ML estimates for materials that may not exist (not first-principles results).

Compound & Space group & Case & Method & Remark & Acceptor ionization energy (-/0) [eV] \\
\hline
Ba2Ac2O5 & P21/c & Ni on Ac's site & ML-r2SCAN with HSE06 band edges & further charges may be stable & 1.71 \\
CaB4S7 & Pmn2_1 & Be_B & ML-HSE06 hybrid DFT & further charges may be stable & 0.44 \\